Properties predicted by machine learning for possibly hypothetical materials (not first-principles results).

According to ML-r²SCAN, Ti3Nb2Mo3 (space group Immm) has a plasma frequency of 5.50 eV.

According to ML-r²SCAN, BaZr4 (space group Cm) has a plasma frequency of 2.04 eV.